Estimated by a model fitted to DFT

Compound, Functional, Remark, Work of separation [J/m²]
film of hexagonal SrPd5(11-21) on corundum-type Mg4Nb2O9(0001), ML-r2SCAN+rVV10, this method failed a lab check: work of separation, 1.15
film of orthorhombic Pd7Se4(100) on monoclinic HfZrO4(001) [ferroelectric hafnia (100)], ML-r2SCAN+rVV10, this method failed a lab check: work of separation, 1.04